At the ML-DFT (r2SCAN) level, Lu2CoB2 (P4/mbm) shows a predicted band gap of 0.00 eV.